Calculated results with some random noise added

Task: estimate the approximate HSE06 result for a Nb atom occupying a Hf site next to a N atom at an interstitial site in monoclinic HfO2 (remark: Nb_Hf–N_i(-2) can rearrange into a lower defect; Nb_Hf–N_i(-3) can rearrange into a lower defect; Nb_Hf–N_i can rearrange into a lower defect).
Answer: thermodynamic charge transition level (-2/-3) from the valence band 4.92 eV

Q: What does approximate HSE06 give for a vacancy left by a missing O atom as a nearest neighbour of the W-on-Hf substitution in Hf0.5Zr0.5O2 in hafnia's polar orthorhombic form, with Hf and Zr in alternate (001) planes?
A: The binding energy for W_Hf(+2) + v_O(+2) → W_Hf–v_O(+4) is 0.38 eV.

Q: What does approximate HSE06 give for an extra, interstitial O atom in 4H-SiC?
A: The 0/-2 ionization level above the VBM is 3.09 eV.